zircon-structured ZrSiO₄(100)/NiAl(110) interface / ML-r2SCAN+rVV10 (remark: this method failed a lab check) / work of separation 0.86 J/m²
Ba₂₄CrSi₇O₄₀ (I4̄m2, No. 119) / ML-r2SCANh / predicted E_gap 3.20 eV
Cmcm YGe(001)/R3̄m CuAlO₂(011̄2) interface / ML-r2SCAN+rVV10 (remark: this method failed a lab check) / work of separation 1.06 J/m²
melt-quenched amorphous silicon lanthanum tantalum oxynitride (La/(Si+La+Ta) = 0.38, Ta/(Si+La+Ta) = 0.09, N/(N+O) = 0.14) / ML-r2SCAN meta-GGA (remark: a learned potential made the glass) / formation energy -2.98 eV per atom
Ra₃SrNb₂O₉ (P3̄m1, No. 164) / ML-r2SCAN meta-GGA / electron effective mass 1.01 m0
Tl₂ScP₂S₇(101) (C2, No. 5), from the bulk band edges / ML-r2SCAN+rVV10 / VBM depth below vacuum 5.97 eV
V3Si2Ag9Sn2Po12 (P-43m) / ML-r2SCAN+rVV10 / enthalpy of formation 0.02 eV per atom
Pnma IrGe(011)/Cmce BaB₂Se₆(001) interface / ML-r2SCAN+rVV10 (remark: this method failed a lab check) / work of separation 0.62 J/m²
ordered Sn₀.₅Ge₀.₅Se₀.₅S₀.₅ (R3m, No. 160), missing germanium atom, at the chemical potential limit most favorable to the defect / ML-r2SCAN+rVV10 with HSE06 band edges (remark: further charges may be stable) / midgap formation energy -0.17 eV
In0.1875Al0.8125As0.3125P0.6875/In0.375Al0.625As on GaAs(001) / ML-HSE06 + SOC (remark: this method failed a lab check) / ΔEv (In₀.₁₈₇₅Al₀.₈₁₂₅As₀.₃₁₂₅P₀.₆₈₇₅ relative to In₀.₃₇₅Al₀.₆₂₅As) -0.53 eV
monoclinic praseodymium phosphate / ML-r2SCAN meta-GGA / optical permittivity ε_opt 3.31
junction between InAs and HgₓCd₁₋ₓS (x = 0.5) grown on InP(001) / ML-HSE06 + SOC (remark: this method failed a lab check) / ΔEv (InAs relative to Hg₀.₅Cd₀.₅S) 1.01 eV
GaNbI8 (C2/m) / ML-r2SCAN+U+rVV10 / hole effective mass 1.81 m0
Co2BPSe6 (P-1), (11-1) surface / ML-r2SCAN meta-GGA / specific surface energy 0.19 J/m²
HgAs₂ (P4₃2₁2, No. 96) / ML-r2SCAN meta-GGA / direction-averaged phonon thermal conductivity of the isotopically pure crystal at 300 K from the Boltzmann transport equation with r2SCAN 1.20 W/(m·K)
melt-quenched amorphous La₀.₂₈Zn₀.₁₁Se₀.₆₁ / ML-r2SCAN+rVV10 (remark: a learned potential made the glass) / density 5.68 g/cm3